Pr-Mn-Ir compound Pr₂Mn₂Ir₁₅ (R3̄m, rhombohedral), (011̄5) face / ML-BEEF-vdW, on RPBE's structures / ΔE_ads of O* (DFT, BEEF-vdW): -0.53 eV
body-centered tetragonal In(110) on tetragonal CdZnTe₂(001) [zincblende (100)] / ML-r2SCAN+rVV10 with HSE06 band edges (remark: this method failed a lab check) / electron barrier height: 0.84 eV
SiS₂ (I4̄2d, tetragonal), Zr substitutional on Si (Zr_Si) / an ML model of the study of a defect (r2SCAN, against HSE06's band edges) (remark: further charges may be stable) / mid-gap defect formation energy in the most favourable chemical-potential limit: 1.43 eV
non-crystalline Al₀.₄₁Hf₀.₃₅Si₀.₂₄O₀.₂₂₉N₁.₀₄₄ / ML-r2SCAN+rVV10 (remark: a learned potential made the glass) / E: 194 GPa
FeCr₂O₄ (iron chromium oxide) (I4̄3m, cubic) / ML-PBEsol+U (remark: without LO-TO splitting) / maximum zone-center phonon frequency (no LO-TO splitting): 662 1/cm
Y₂Te₃ (yttrium telluride) (C2/c, monoclinic) / ML-r²SCAN / shear modulus G: 22.1 GPa
crystalline NbZrN₂ on top of ZrO₂ / ML-r²SCAN (remark: a learned potential made the glass; this method failed a lab check) / WF_eff: 3.52 eV
Sb (R3̄m, rhombohedral), Ba as a dilute alloying solute / ML-r2SCAN+rVV10 / solution enthalpy referenced to the pure solute element: -1.11 eV
In2O3 (Ia-3), (111) surface / ML-r²SCAN / ionization potential: 6.46 eV
Ag₁₆BiB₁₅O₃₂ (P1, triclinic) / ML-r2SCAN and HSE06 / static ε_r: 8.0
Hf2As (P-3m1), (01-12) surface / ML-r2SCAN+rVV10 / work function Φ: 3.95 eV
Mg₂Si₃O₈ (Pm, monoclinic), interchange of one Si atom and one Mg atom, charge: 0 / ML-r²SCAN / E_f (close antisite pair): 2.85 eV
W₃Tl on top of ZrO₂ / ML-r²SCAN (remark: a learned potential made the glass) / work of separation with slabs frozen at the interface geometry: 0.87 J/m2
TaPd₂ on a c-BN(110) substrate / ML-r2SCAN with HSE06 band edges (remark: this method failed a lab check) / electron barrier height: 3.00 eV
non-crystalline (Sc₂O₃)₀.₄₉₃(SnO₂)₀.₅₀₇ / ML-r²SCAN (remark: a learned potential made the glass) / low-frequency dielectric constant: 17.9
SnTe₂S₆ (C2/m, monoclinic), vacancy on the S sublattice (V_S) / ML-r2SCAN with HSE06 band edges (remark: further charges may be stable) / E(0/-1) - E_VBM: 1.03 eV